Approximate values from a learned model for real and hypothetical materials (not simulated directly):

## Ga2AsP(001)–Sc5Sn3 interface
ML-r2SCAN with HSE06 band edges results
remark: this method failed a lab check
electron barrier: 0.81 eV

## GaAs(100)–TaNi3 interface
ML-r2SCAN with HSE06 band edges results
remark: this method failed a lab check
electron barrier: 0.67 eV